CuTbN2 (space group P21/c); ML-r2SCAN shifted to the HSE06 gap; birefringence at 589 nm: 1.11
AcGeFeO6 (space group P-31c); ML-r2SCAN shifted to the HSE06 gap; birefringence at 589 nm: 0.124